Approximate values from a learned model for possibly hypothetical materials (not calculations)

Within ML-r²SCAN, orthorhombic Ho6AgIn5 (Cmmm) is found to have a bulk modulus B0 of 66 GPa. orthorhombic PdF3 (I2_12_12_1) was studied in ML-r²SCAN+U, where its predicted E_gap equals 0.58 eV. Within ML-r²SCAN, amorphous SiO2/HfO2 with an oxide layer of 50% La and 50% V, at 10.9×10¹⁴ cations/cm² (remark: a learned potential made the glass; this method failed a lab check; the HfO2 is largely crystalline) is found to have a threshold-voltage change (ΔVTH) of -0.386 V. Within ML-r²SCAN+rVV10, trigonal K4Al2V2Se11 (P-3m1) is found to have a modulus of rigidity (G) of 10.4 GPa. amorphous Al2O3 with a crystalline Ga metal gate was studied in ML-r²SCAN (remark: a learned potential made the glass; this method failed a lab check), where its eWF equals 4.01 eV. Within ML-r²SCAN, rhombohedral V4Ni3 (R-3m) is found to have a plasma frequency of 2.79 eV. Within ML-r²SCAN+rVV10 with HSE06 band edges, a film of TiN(100) on FeSe2(101) (remark: this method failed a lab check) is found to have an n-type barrier height of 0.97 eV. A (010)-oriented surface of orthorhombic Ra3Sr8ZnF24 (Pnnm) was studied in ML-r²SCAN+rVV10, where its surface formation energy equals 0.61 J m-2. Within ML-r²SCAN, hexagonal Y6CoIn2 (P-62m) is found to have a formation energy of -0.33 eV per atom. The (101) surface of Ac2TiTaO3N3 (Pm) was studied in ML-r²SCAN, where its surface formation energy equals 1.42 J m-2. Within ML-r²SCAN, a-Si0.72B0.17Al0.11O0.76N0.73 (remark: a learned potential made the glass) is found to have a static dielectric constant of 6.11. Within ML-r²SCAN with HSE06 band edges, the point defect Ni_{Y} in monoclinic Y2Si2O7 (C2/m) (remark: further charges may be stable) is found to have an ε(−/0) − Ev of 1.52 eV. a-Si15As15Sb24Se46 (at.%) was studied in an ML model of a learned potential, where its specific mass equals 4.34 g cm⁻³. Within ML-r²SCAN, monoclinic MgHg2Se3 (Cc) is found to have a formation energy of -0.66 eV per atom. Within ML-r²SCAN+rVV10, trigonal Al3H7S (P3m1) is found to have an effective mass of holes of 2.26 m_e. Nb6C5 on CdZnTe2(001) was studied in ML-r²SCAN with HSE06 band edges (remark: this method failed a lab check), where its n-type barrier height equals 0.66 eV. monoclinic C15H10MnO7 (C2/c) was studied in ML-r²SCAN+rVV10, where its average electron effective mass equals 5.5 m_e. Within ML-r²SCAN+rVV10, the Hf-terminated aluminium diboride-structured HfB2(0001)/Os(0001) interface (remark: this method failed a lab check) is found to have an ideal work of separation of 5.93 J m-2. NiSb on ZnS(110) was studied in ML-r²SCAN, where its γ_int equals 1.07 J m-2. Within ML-r²SCAN, Ba8AgZn2 (P-1) is found to have a room-temperature resistivity of 176 μΩ cm. Within ML-HSE06, monoclinic AgAlS2 (P2_1) is found to have an electronic contribution to the dielectric constant of 5.20. Within ML-r²SCAN, rhombohedral Hf4C3Ge2 (R-3m) is found to have a formation energy of -0.82 eV per atom. monoclinic K5ReO6 (C2/m) was studied in ML-r²SCAN, where its electronic contribution to the dielectric constant equals 3.33. Within ML-r²SCAN, tetragonal ordered Hf1.5Ti0.5Po (P4mm) is found to have a plasma frequency of 2.51 eV.